Learned estimates of DFT results for possibly hypothetical materials (not calculations).

Al8O21 in P-1, no. 2 | ML-r²SCAN+U and HSE06 | strongest infrared line 493 cm-1
calcite-type nickelous carbonate | ML-PBEsol+U | strongest infrared line 1393 cm-1
Ca3GeYO6 in C2/c, no. 15 | ML-PBEsol+U | strongest infrared line 350 cm-1
Li6ScAlAs2O11 in P1, no. 1 | ML-r²SCAN | strongest infrared line 534 cm-1
CdNiSe2 in R-3, no. 148 | ML-r²SCAN+rVV10 and r²SCAN | strongest infrared line 178 cm-1
MgBe2Se3 in Cmc21 | ML-r²SCAN+rVV10 and r²SCAN | strongest infrared line 449 cm-1
K5Sb3 in I4/m, no. 87 | ML-r²SCAN+rVV10 and r²SCAN | strongest infrared line 116 cm-1
Sr3HfO5 in I4/mcm, no. 140 | ML-r²SCAN+rVV10 and r²SCAN | strongest infrared line 447 cm-1
LaAlN2 in P-1, no. 2 | ML-r²SCAN | strongest infrared line 505 cm-1
Mg2Nb2O7 in Cmc2_1, no. 36 | ML-r²SCAN | strongest infrared line 362 cm-1
RbEuP4O12 in P2_1/c, no. 14 | ML-r²SCAN | strongest infrared line 1047 cm-1
CuMnW4O10 in P42/nbc | ML-r²SCAN+U and HSE06 | strongest infrared line 524 cm-1